# Output of a DFT surrogate for real and hypothetical materials (not first-principles results)

Within ML-r2SCAN meta-GGA, cubic Zr₃AlB (Pm3̄m) is found to have a K_0 of 124 GPa.
amorphous SiO2/HfO2 with an oxide layer of 50% Ba and 50% Li was studied in ML-r2SCAN meta-GGA (remark: a learned potential made the glass; this method failed a lab check; the HfO2 is largely crystalline), where its ΔV_T equals -1.199 V.
The (110) facet of orthorhombic SrZn₇O₈ (Pbcn) was studied in ML-r2SCAN meta-GGA, where its ionisation energy equals 5.28 eV.
Hg6Si2O7 (C2/m) was studied in ML-HSE06 hybrid DFT, where its ε_∞ equals 4.92.
Within ML-r2SCAN meta-GGA, monoclinic La₂ZnSbH₅ (C2/m) (remark: without LO-TO splitting) is found to have a maximum zone-center phonon frequency (no LO-TO splitting) of 1444 cm-1.
trigonal BiInWS₆ (P3̄1c) was studied in ML-r2SCAN meta-GGA, where its ΔE_f equals -0.45 eV atom⁻¹.
double-layer BaBi₂Te₄ was studied in ML-r2SCAN+rVV10 (remark: this method failed a lab check), where its interlayer separation energy equals 0.293 J m-2.
Li2TlAsCl6 (R-3m) was studied in ML-HSE06 hybrid DFT, where its estimated bandgap energy equals 3.50 eV.
Within ML-r2SCAN meta-GGA, glassy 89.7SiO₂–8.1Al₂O₃–2.2TiO₂ (mol%) (remark: a learned potential made the glass) is found to have a formation energy per atom (ΔE_f) of -2.94 eV atom⁻¹.
Within ML-HSE06 hybrid DFT, Ag3PaO4 (P-43m) is found to have an estimated bandgap energy of 1.88 eV.
orthorhombic EuPdH₅ (Pnma) was studied in ML-r2SCAN meta-GGA, where its ΔE_f equals -0.37 eV atom⁻¹.
Within ML-r2SCAN+rVV10, cubic CaSe(100) on a tetragonal BaMoO₄(101) substrate (remark: this method failed a lab check) is found to have a work of interfacial separation of 0.49 J m-2.